A fitted model's guesses for possibly hypothetical materials (not calculations):

Pu2GaF8 [C2/m] was studied in ML-r²SCAN+U, where its heat of formation equals -3.7 eV/atom.

Within ML-r²SCAN+rVV10, the Cmcm indium vanadate (010)/Fm-3m magnesium oxide (100) interface (remark: this method failed a lab check) is found to have a work of separation W_sep of 0.5 J m⁻².

Gd_Ca in CaSi2O5 [P-1] was studied in ML-r²SCAN with HSE06 band edges (remark: further charges may be stable; 4f levels left out), where its transition level ε(0/-1) measured from the VBM equals 6.5 eV.

Within ML-r²SCAN, the (001) surface of Hf5Au4 [I4/mmm] is found to have an E_vac − E_F of 4.6 eV.

Interstitial Cd in Cd3ZnSe4 [I-42m] was studied in ML-r²SCAN+rVV10 with HSE06 band edges (remark: further charges may be stable), where its transition level ε(+1/0) measured from the VBM equals 1.7 eV.

Within ML-r²SCAN+rVV10, amorphous Y65Cr35 oxide (remark: a learned potential made the glass) is found to have a Young's modulus of 91 GPa.

Within ML-r²SCAN, InNb15Pu5Ge9 [Cmmm] is found to have a shear modulus μ of 60 GPa.

amorphous Ta79Si17Co4 oxide was studied in ML-r²SCAN+rVV10 (remark: a learned potential made the glass), where its mass density equals 6.6 g cm⁻³.

Within ML-r²SCAN, BiGa20La11O48 (001) [F222] is found to have a γ_surf of 1.3 J m⁻².

The (111) surface of Y4TiIr5 [P4/mmm] was studied in ML-r²SCAN, where its E_vac − E_F equals 3.5 eV.

Within ML-r²SCAN+rVV10 with HSE06 band edges, tantalum(110) in contact with SnO2-terminated barium stannate (001) is found to have a Schottky barrier height for electrons of -0.7 eV.

the R-3 chromium germanium telluride (0001)/R-3 MgPdF6(0001) heterojunction was studied in ML-r²SCAN+rVV10 with HSE06 band edges, where its valence band offset of CrGeTe3 with respect to MgPdF6 equals 3.4 eV.

InGe3N3 [P21/m] was studied in ML-r²SCAN, where its shear modulus μ equals 52 GPa.

Within ML-HSE06 + SOC, a Zn0.75Mg0.25S0.125Se0.875/Zn0.5625Mg0.4375Se0.75Te0.25 heterostructure, coherently strained to (001)-oriented GaAs (remark: this method failed a lab check) is found to have a conduction band offset of Zn0.5625Mg0.4375Se0.75Te0.25 with respect to Zn0.75Mg0.25S0.125Se0.875 of 0.2 eV.

Within ML-HSE06 + SOC, a Si0.75Ge0.15625Sn0.09375/ZnS0.0625Se0.375Te0.5625 heterostructure, coherently strained to (110)-oriented Ge (remark: this method failed a lab check) is found to have a conduction band offset of ZnS0.0625Se0.375Te0.5625 with respect to Si0.75Ge0.15625Sn0.09375 of 0.6 eV.

P_S in CaS [Fm-3m] (under the most favorable growth conditions for the defect) was studied in ML-r²SCAN with HSE06 band edges (remark: further charges may be stable), where its formation energy (E_F = E_g/2) equals 0.9 eV.